TiCo2 on an O-terminated diamond(111) substrate by ML-r2SCAN with HSE06 band edges (remark: this method failed a lab check) → Schottky barrier to the conduction band 3.47 eV
NbH2 on CdZnTe2(110) by ML-r2SCAN with HSE06 band edges (remark: this method failed a lab check) → Schottky barrier to the conduction band 0.51 eV
BeCu on a ZnTe(001) substrate by ML-r2SCAN with HSE06 band edges (remark: this method failed a lab check) → Schottky barrier to the conduction band 1.17 eV
Ti5Sn3 on SiGe(110) by ML-r2SCAN with HSE06 band edges (remark: this method failed a lab check) → Schottky barrier to the conduction band 0.58 eV